Neural-network predictions for real and hypothetical materials:

| crystal | space group | case | method | remark | result |
|---|---|---|---|---|---|
| Zr₃Ti₂GeO₁₂(201) slab | C2/m, no. 12 | from the bulk band edges | ML-r2SCAN | - | CBM depth below vacuum 4.09 eV |
| BiVSnO₆ | Cm, no. 8 | - | ML-r2SCAN+U and HSE06 | - | stiffness matrix element C11 168 GPa |
| LiCuAsO₆ | P3, no. 143 | - | ML-r2SCAN | - | MFA critical temperature T_c 51 K |
| Ba₄ZrO₆ | R3̄c, no. 167 | - | ML-r2SCAN | - | vibrational contribution to the free energy at 600 K -125 meV atom⁻¹ |
| Tl₃Sb₂Br₉ | P3̄m1, no. 164 | - | ML-r2SCAN+rVV10 | - | predicted direct gap E_g,dir with spin-orbit coupling included 1.87 eV |
| Rh (111) coating on TiSi-terminated Ti₅Si₃ (101̄1) | - | - | ML-r2SCAN+rVV10 | this method failed a lab check | wetting angle θ 23 ° |
| MgPt7In2P2 | I4/mmm | - | ML-HSE06 | - | predicted fundamental gap including spin–orbit effects 0.00 eV |
| LaIr₃P₂(101̄0) slab | P6/mmm, no. 191 | - | ML-r2SCAN | - | scalar surface stress ½ Tr f (positive if tensile) 2.21 N/m |